Machine-learning estimates, not calculations

Task: estimate the ML-r2SCAN+rVV10 result for Pm-3m LaPb3(110) on Pa-3 MgTe2(110) (remark: this method failed a lab check: work of separation).
Answer: interface separation energy 1.4 J/m^2

Q: What does ML-r2SCAN+rVV10 give for tetragonal ZnCN₂ (110) on a cubic Ca₃SnO (110) substrate?
A: The interface separation energy is 1.19 J/m^2.

Task: estimate the ML-r2SCAN+rVV10 result for D03 Fe₃Si (110) on an orthorhombic AgCuS (010) substrate (remark: this method failed a lab check: work of separation).
Answer: interface separation energy 2.03 J/m^2

Task: estimate the ML-r2SCAN+rVV10 result for trigonal GeO₂ (101̄0) on a SnSe (100) [Pnma] substrate.
Answer: interface separation energy 1.02 J/m^2

Q: What does ML-r2SCAN+rVV10 give for Immm Nb3B4(101) on C2/m TiO(001)?
A: The interface separation energy is 3.31 J/m^2.

Task: estimate the ML-r2SCAN+rVV10 result for tetragonal ZrH₂ (101) on a tetragonal WSi₂ (101) substrate.
Answer: interface separation energy 2.62 J/m^2

Task: estimate the ML-r2SCAN+rVV10 result for P63/mmc Ti2InN(0001) on P-31c Ti3O(10-10).
Answer: interface separation energy 3.66 J/m^2

Q: What does ML-r2SCAN+rVV10 give for cubic Mo₃Ga (111) on a cubic PrB₆ (111) substrate?
A: The interface separation energy is 2.99 J/m^2.

Task: estimate the ML-r2SCAN+rVV10 result for orthorhombic RuSb₂ (110) on a trigonal HfSe₂ (0001) substrate.
Answer: interface separation energy 0.33 J/m^2

Task: estimate the ML-r2SCAN+rVV10 result for cubic Ir (110) on an orthorhombic SiS₂ (110) substrate (remark: this method failed a lab check: work of separation).
Answer: interface separation energy 1.37 J/m^2

Task: estimate the ML-r2SCAN+rVV10 result for cubic Mo₃Si (110) on a hexagonal C (0001) substrate.
Answer: interface separation energy 1.02 J/m^2

Task: estimate the ML-r2SCAN+rVV10 result for Li(110) on In2O3(01−12) (corundum structure) (remark: this method failed a lab check: a work of adhesion's change between two substrates).
Answer: work of interfacial separation per unit area 2.32 J/m^2

Q: What does ML-r2SCAN+rVV10 give for cubic Laves phase ScNi₂ (111) on a cubic SrZrO₃ (110) substrate (remark: this method failed a lab check: work of separation)?
A: The interface separation energy is 1.98 J/m^2.

Task: estimate the ML-r2SCAN+rVV10 result for Fm-3m Rh(100) on Fd-3m TiW(100) [bcc (100)].
Answer: interface separation energy 5.9 J/m^2

Task: estimate the ML-r2SCAN+rVV10 result for F-43m GaP(110) on Pbca HfO2(010).
Answer: interface separation energy 1.43 J/m^2

Task: estimate the ML-r2SCAN+rVV10 result for CsCl-type ThTe (110) on a cubic LaTe (100) substrate.
Answer: interface separation energy 0.94 J/m^2